* trigonal As6O25Sr10 (space group #143): ML-r2SCAN shifted to the HSE06 gap birefringence at a wavelength of 589 nm 0.0078
* triclinic AlCs9CuPu6S20Tl3 (space group #2): ML-r2SCAN+rVV10 shifted to the HSE06 gap birefringence at a wavelength of 589 nm 0.50
* rhombohedral SSb2SeTe (space group #160): ML-r2SCAN+rVV10 shifted to the HSE06 gap birefringence at a wavelength of 589 nm 0.99
* monoclinic Cl6Ni2O24Sr (space group #7): ML-r2SCAN+rVV10 shifted to the HSE06 gap birefringence at a wavelength of 589 nm 0.0123
* SrZnSeO6 (space group P312): ML-r2SCAN shifted to the HSE06 gap birefringence at a wavelength of 589 nm 0.110
* triclinic H13NO3Si6 (space group #2): ML-r2SCAN+rVV10 shifted to the HSE06 gap birefringence at a wavelength of 589 nm 0.047
* triclinic CaMn3O12Si4 (space group #1): ML-r2SCAN+U shifted to the HSE06 gap birefringence at a wavelength of 589 nm 0.0184
* monoclinic Br6Cs2RbSb (space group #14): ML-r2SCAN+rVV10 shifted to the HSE06 gap birefringence at a wavelength of 589 nm 0.0099
* rhombohedral CdCr2O14V4 (space group #148): ML-r2SCAN+U shifted to the HSE06 gap birefringence at a wavelength of 589 nm 0.043
* monoclinic Bi2OSe2 (space group #12): ML-r2SCAN shifted to the HSE06 gap with spin–orbit coupling birefringence at a wavelength of 589 nm 0.86
* monoclinic Cl4CsHgRb (space group #11): ML-r2SCAN+rVV10 shifted to the HSE06 gap birefringence at a wavelength of 589 nm 0.040
* monoclinic Ca2O6VZr (space group #12): ML-r2SCAN shifted to the HSE06 gap birefringence at a wavelength of 589 nm 0.083
* C36H36I2O3Zn (space group C2): ML-r2SCAN+rVV10 shifted to the HSE06 gap birefringence at a wavelength of 589 nm 0.181
* GeNa2Cl4 (space group Pbam): ML-r2SCAN shifted to the HSE06 gap with spin–orbit coupling birefringence at a wavelength of 589 nm 0.040
* Li7O2I2Cl (space group I4/mmm): ML-r2SCAN shifted to the HSE06 gap birefringence at a wavelength of 589 nm 0.0074
* monoclinic CeILaN2 (space group #11): ML-r2SCAN shifted to the HSE06 gap birefringence at a wavelength of 589 nm 0.27